Approximate values: calculated results with some random noise added.

The short answer is that the approximate r²SCAN binding energy E_b for (C_N–Si_B)× formed from C_N′ + Si_B• (energy released on pairing) for C substituting for N next to Si substituting for B (C_N–Si_B) in c-boron nitride is 1.18 eV.
The table lists the approximate r²SCAN binding energy E_b for (F_O–W_Hf)′′ formed from F_O• + W_Hf′′′ (energy released on pairing) for F substituting for O next to W substituting for Hf (F_O–W_Hf) in ordered Hf0.5Zr0.5O2 (No. 7, ordered mixed crystal) (remark: some electrons of F_O–W_Hf(-2) may be the host's own; some electrons of W_Hf(-3) may be the host's own) as about 0.53 eV.
In approximate HSE, the binding energy E_b for (Al_Zr–H_i)× formed from Al_Zr′ + H_i• (energy released on pairing) associated with Al substituting for Zr next to a H interstitial defect (Al_Zr–H_i) in ordered Hf0.5Zr0.5O2 (No. 7, ordered mixed crystal) is 0.87 eV.
Applied to Be on Ga's site next to F on N's site in wurtzite GaN (P63mc), approximate HSE gives the binding energy E_b for Fermi energy at mid-gap (energy released on pairing) as about 1.7 eV.
Note that the approximate HSE binding energy E_b for Fermi energy at the conduction band edge (energy released on pairing) for Ge substituting for Si next to interstitial C (Ge_Si–C_i) in 4H-silicon carbide (No. 186) is -0.20 eV.
This section concerns Ge substituting for La next to Ge substituting for La (Ge_La–Ge_La) in hexagonal lanthana, whose binding energy E_b for (Ge_La–Ge_La)× formed from Ge_La′ + Ge_La• (energy released on pairing) in approximate HSE is 0.85 eV.
In this work, the binding energy E_b for (Al_Zn–N_O)• formed from Al_Zn• + N_O× (energy released on pairing) for Al on Zn's site next to N on O's site in wurtzite ZnO (P63mc) at the approximate r²SCAN level is 0.1 eV.
The short answer is that the approximate HSE binding energy E_b for Fermi energy at mid-gap (energy released on pairing) for Ga substituting for Zn next to In substituting for Zn (Ga_Zn–In_Zn) in wurtzite zinc oxide is -0.73 eV.
